| formula | space group | system | functional | remark | result |
|---|---|---|---|---|---|
| non-crystalline Ge0.57Ca0.43Ox | - | - | ML-r2SCAN with HSE06's shift | a learned potential made the glass; this method failed a lab check | predicted Tauc gap 4.53 eV |
| CaBaNiN2 | I4mm, #107 | - | ML-PBEsol | - | G-modulus 33.5 GPa |
| non-crystalline La0.8Ti0.14Al0.06Ox | - | - | ML-r2SCAN | a learned potential made the glass | static dielectric constant 25.0 |
| BaCaScGaSnO3 | P4/nmm | (101) surface | ML-PBEsol | - | WF 2.86 eV |
| B-terminated ScB2(11−21)/Ni(001) interface | - | - | ML-r2SCAN+rVV10 | this method failed a lab check | interfacial work of separation 4.89 J m-2 |
| TlYGeTe4 | P21/m | - | ML-r2SCAN+rVV10 | - | electron effective mass m* 0.45 m_e |
| Pnma NdGaO3(110) on I-42d CuGaS2(101) | - | - | ML-r2SCAN+rVV10 | this method failed a lab check | interfacial work of separation 1.17 J m-2 |
| CsTiSrBr6 | C2, #5 | - | ML-r2SCAN+U+rVV10 | - | electron effective mass m* 17.1 m_e |